Surrogate-model predictions

Ir(110) [Fm-3m]/RhSi(111) [P2₁3] stack
functional: ML-r2SCAN+rVV10
work of separation (WoS): 4.53 J m⁻²

Mg₂GeO₄(111) [Fd-3m]/AgCoO₂(0001) [P6₃/mmc] stack
functional: ML-r2SCAN+rVV10
work of separation (WoS): 1.91 J m⁻²